Surrogate-model predictions

surrogate r2SCAN+rVV10 predicts that ErMg (100) (Pm$\bar{3}$m) on top of Sr$_{4}$As$_{2}$O (001) (I4/mmm) (remark: this method failed a lab check: work of separation) has a work of separation of 1.07 J/m2.
surrogate r2SCAN+rVV10 predicts that TbHg (110) (Pm$\bar{3}$m) on top of Ta$_{5}$N$_{6}$ (0001) (P6$_{3}$/mcm) has a work of separation of 2.75 J/m2.
surrogate r2SCAN+rVV10 predicts that CuAlS$_{2}$ (110) (I$\bar{4}$2d) on top of BaF$_{2}$ (110) (Fm$\bar{3}$m) has a work of separation of 0.74 J/m2.
surrogate r2SCAN+rVV10 predicts that Fe$_{3}$Si (100) (Fm$\bar{3}$m) on top of Na$_{2}$O (110) (Fm$\bar{3}$m) (remark: this method failed a lab check: work of separation) has a work of separation of 1.91 J/m2.
surrogate r2SCAN+rVV10 gives MnPt (101) (P4/mmm) on top of NaLuS$_{2}$ (0001) (R$\bar{3}$m) (remark: this method failed a lab check: work of separation) a work of separation of 0.44 J/m2.
surrogate r2SCAN+rVV10 predicts that Pd$_{3}$Sn (110) (Pm$\bar{3}$m) on top of CdS (100) (F$\bar{4}$3m) (remark: this method failed a lab check: work of separation) has a work of separation of 1.62 J/m2.
surrogate r2SCAN+rVV10 predicts that Ta$_{3}$B$_{2}$ (100) (P4/mbm) on top of TiSi$_{2}$ (001) (Cmcm) has a work of separation of 3.68 J/m2.
surrogate r2SCAN+rVV10 gives Pt$_{2}$Si$_{3}$ (0001) (P6$_{3}$/mmc) on top of ZnF$_{2}$ (110) (P4$_{2}$/mnm) (remark: this method failed a lab check: work of separation) a work of separation of 0.97 J/m2.
surrogate r2SCAN+rVV10 predicts that the Sr (111)/litharge-type SnO (001) interface (remark: this method failed a lab check: a work of adhesion's change between two substrates) has a work of separation of 0.58 J/m2.
surrogate r2SCAN+rVV10 gives Fm-3m Li2S(110) on I4/mmm Na2HgO2(110) a work of separation of 0.6 J/m2.
surrogate r2SCAN+rVV10 predicts that Tb$_{2}$O$_{2}$Te (101) (I4/mmm) on top of Bi$_{2}$Te$_{3}$ (0001) (R$\bar{3}$m) has a work of separation of 0.41 J/m2.
surrogate r2SCAN+rVV10 gives Fm-3m Ir(110) on P21/c Bi2O3(010) (remark: this method failed a lab check: work of separation) a work of separation of 1.3 J/m2.
surrogate r2SCAN+rVV10 gives BeTe (111)B (F$\bar{4}$3m) on top of Ge (111) (Fd$\bar{3}$m) a work of separation of 0.69 J/m2.
surrogate r2SCAN+rVV10 predicts that ZnO (10$\bar{1}$0) (P6$_{3}$mc) on top of CuSbS$_{2}$ (001) (Pnma) has a work of separation of 0.71 J/m2.
surrogate r2SCAN+rVV10 predicts that CaPdF$_{6}$ (01$\bar{1}$2) (R$\bar{3}$) on top of Ge$_{2}$ON$_{2}$ (110) (Cmc2$_{1}$) has a work of separation of 1.08 J/m2.
surrogate r2SCAN+rVV10 gives LiPb (10$\bar{1}$1) (R$\bar{3}$m) on top of K$_{2}$Se$_{3}$ (010) (Cmc2$_{1}$) (remark: this method failed a lab check: work of separation) a work of separation of 1.47 J/m2.
surrogate r2SCAN+rVV10 predicts that TiAl (110) (P4/mmm) on top of Pb (111) (Fm$\bar{3}$m) has a work of separation of 1.73 J/m2.
surrogate r2SCAN+rVV10 gives Pt$_{2}$Si$_{3}$ (0001) (P6$_{3}$/mmc) on top of Nb$_{3}$B$_{4}$ (001) (Immm) a work of separation of 4.35 J/m2.
surrogate r2SCAN+rVV10 predicts that Cu$_{15}$Si$_{4}$ (110) (I$\bar{4}$3d) on top of ScNi$_{2}$ (110) (Fd$\bar{3}$m) has a work of separation of 4 J/m2.
surrogate r2SCAN+rVV10 predicts that Fd-3m ZrW2(110) on P63/mmc Cr2AlC(0001) has a work of separation of 5.1 J/m2.
surrogate r2SCAN+rVV10 predicts that ScRh$_{3}$ (111) (Pm$\bar{3}$m) on top of CoSn (0001) (P6/mmm) has a work of separation of 4.37 J/m2.
surrogate r2SCAN+rVV10 gives Ga (111) (Cmce) on top of NbN (10$\bar{1}$2) (P$\bar{6}$m2) a work of separation of 3.32 J/m2.
surrogate r2SCAN+rVV10 gives Hf$_{3}$Si$_{2}$ (110) (P4/mbm) on top of TaTe$_{2}$ (20$\bar{1}$) (C2/m) a work of separation of 2.43 J/m2.
surrogate r2SCAN+rVV10 predicts that BaMg$_{2}$Sb$_{2}$ (0001) (P$\bar{3}$m1) on top of GaSb (110) (F$\bar{4}$3m) has a work of separation of 0.56 J/m2.
surrogate r2SCAN+rVV10 gives CrO$_{2}$ (110) (P4$_{2}$/mnm) on top of Cu (111) (Fm$\bar{3}$m) a work of separation of 1.69 J/m2.
surrogate r2SCAN+rVV10 gives BaGeF$_{6}$ (11$\bar{2}$0) (R$\bar{3}$m) on top of CdS (10$\bar{1}$0) (P6$_{3}$mc) a work of separation of 0.31 J/m2.
surrogate r2SCAN+rVV10 predicts that Fm-3m LaMg3(100) on Im-3m W(110) has a work of separation of 2.62 J/m2.
surrogate r2SCAN+rVV10 predicts that MoSi$_{2}$ (001) (I4/mmm) on top of Mg$_{2}$Si (111) (Fm$\bar{3}$m) (remark: this method failed a lab check: work of separation) has a work of separation of 1.4 J/m2.
surrogate r2SCAN+rVV10 predicts that PtCoO$_{2}$ (0001) (R$\bar{3}$m) on top of PdCoO$_{2}$ (01$\bar{1}$5) (R$\bar{3}$m) has a work of separation of 3.59 J/m2.
surrogate r2SCAN+rVV10 predicts that Pt$_{3}$Si (11$\bar{1}$) (C2/m) on top of Ni$_{2}$B (110) (I4/mcm) has a work of separation of 3.87 J/m2.
surrogate r2SCAN+rVV10 gives NbC (100) (Fm$\bar{3}$m) on top of Sn (110) (I4$_{1}$/amd) a work of separation of 1.21 J/m2.
surrogate r2SCAN+rVV10 gives ZrMo$_{2}$ (111) (Fd$\bar{3}$m) on top of Ca (100) (Fm$\bar{3}$m) a work of separation of 2.25 J/m2.